| Crystal | Space group | Method | Spectral reflectance R(λ) at 550 nm [%] |
|---|---|---|---|
| orthorhombic W3Sc3Si4 | Amm2 | ML-r²SCAN | 50 |